Surrogate-model predictions

Compound, Functional, Remark, Work of separation [J/m2]
Pm-3m TmTl(111) on P42/mnm MgF2(101), surrogate r2SCAN+rVV10, this method failed a lab check: work of separation, 1.11
BaCu4S3(011) [Cmcm] with an Y2BiO2(103) [I4/mmm] overlayer, surrogate r2SCAN+rVV10, this method failed a lab check: work of separation, 1.28
AlSb(110) [F-43m] with a MgRh2O4(110) [Fd-3m] overlayer, surrogate r2SCAN+rVV10, -, 2.83
La2BiO2(103) [I4/mmm] with a CoPt(101) [P4/mmm] overlayer, surrogate r2SCAN+rVV10, -, 1.8
Pm-3m CoGa(110) on Fm-3m La(100), surrogate r2SCAN+rVV10, -, 2.79
Fm-3m Au(111) on Pnma Nb2C(100), surrogate r2SCAN+rVV10, -, 3.35
ZrO2(101) [P42/nmc] with an Er(0001) [P63/mmc] overlayer, surrogate r2SCAN+rVV10, this method failed a lab check: work of separation, 2.32
Fm-3m Li2Se(111) on Fm-3m Na2Se(111), surrogate r2SCAN+rVV10, -, 0.35
BaMg2Sb2(0001) [P-3m1] with an InGaAs2(001) [P-4m2] [zincblende (100)] overlayer, surrogate r2SCAN+rVV10, -, 0.96
ZnSnSb2(100) [I-42d] with a HfPdSn(100) [F-43m] overlayer, surrogate r2SCAN+rVV10, -, 1.57
F-43m GaAs(110) on Pnnm RuSb2(110), surrogate r2SCAN+rVV10, -, 0.74
I-43d Cu15Si4(100) on Fm-3m ErSb(100), surrogate r2SCAN+rVV10, -, 1.79
Ba4As2O(001) [I4/mmm] with a LuS(100) [Fm-3m] overlayer, surrogate r2SCAN+rVV10, this method failed a lab check: work of separation, 0.66
XeF2(101) [I4/mmm] with a Gd2BiO2(001) [I4/mmm] overlayer, surrogate r2SCAN+rVV10, this method failed a lab check: work of separation, 6.23
Ca(100) [Fm-3m] with a LaSe(100) [Fm-3m] overlayer, surrogate r2SCAN+rVV10, -, 0.75
TmNiSb(110) [F-43m] with a CoSi2(110) [Fm-3m] overlayer, surrogate r2SCAN+rVV10, this method failed a lab check: work of separation, 2.62